Machine-learning estimates for materials that may not exist (not calculations)

With ML-r²SCAN, we obtain for a-HfO2 with a PbZn metal gate (remark: a learned potential made the glass; this method failed a lab check) an effective work function of 3.99 eV. Calculations on a-ZrO2 with a Bi3Si metal gate with ML-r²SCAN (remark: a learned potential made the glass; this method failed a lab check) yield an effective work function of 4.28 eV.